Machine-learning estimates (not calculations).

Task: estimate the ML-r2SCAN result for a Be₅Au contact to CdS(0001̄).
Answer: interfacial energy per unit area (γ_int) -0.2 J/m²

Q: What does ML-r2SCAN give for an YAg contact to InAlP₂(001)?
A: The interfacial energy per unit area (γ_int) is -1.4 J/m².

Task: estimate the ML-r2SCAN result for a ZrMo₂ contact to CdS(0001).
Answer: interfacial energy per unit area (γ_int) -0.6 J/m²

Q: What does ML-r2SCAN give for a NbAl₃ contact to Si(110), with Mo segregated at the interface?
A: The interfacial energy per unit area (γ_int) is 1.0 J/m².

Task: estimate the ML-r2SCAN result for a Ti₂Pd₃ contact to AlGaAs₂(110).
Answer: interfacial energy per unit area (γ_int) 0.5 J/m²

Task: estimate the ML-r2SCAN result for a PtPb₄ contact to Cd₂SeTe(110).
Answer: interfacial energy per unit area (γ_int) 0.4 J/m²

Q: What does ML-r2SCAN give for a PtSn₄ contact to GaSb(100)?
A: The interfacial energy per unit area (γ_int) is 0.5 J/m².

Q: What does ML-r2SCAN give for a NiSb contact to GaP(110)?
A: The interfacial energy per unit area (γ_int) is 0.9 J/m².

Q: What does ML-r2SCAN give for a Ti₂Ga₃ contact to SiGe(100)?
A: The interfacial energy per unit area (γ_int) is 0.8 J/m².

Task: estimate the ML-r2SCAN result for a Zr₃Au contact to α-Ga₂O₃(0001).
Answer: interfacial energy per unit area (γ_int) -4.5 J/m²

Task: estimate the ML-r2SCAN result for an AuGa₂ contact to CdTe(110).
Answer: interfacial energy per unit area (γ_int) 0.6 J/m²

Task: estimate the ML-r2SCAN result for a VH₂ contact to GaP(110).
Answer: interfacial energy per unit area (γ_int) 1.1 J/m²

Q: What does ML-r2SCAN give for Lu3Si5 on AlP(001)?
A: The interfacial energy per unit area (γ_int) is 0.3 J/m².

Q: What does ML-r2SCAN give for a Fe₃Si contact to AlSb(001)?
A: The interfacial energy per unit area (γ_int) is 2.1 J/m².

Task: estimate the ML-r2SCAN result for a Ti₃AlC₂ contact to AlN(101̄0).
Answer: interfacial energy per unit area (γ_int) 0.3 J/m²

Q: What does ML-r2SCAN give for a TiNi₂Ga contact to AlGaN₂(0001̄)?
A: The interfacial energy per unit area (γ_int) is 0.7 J/m².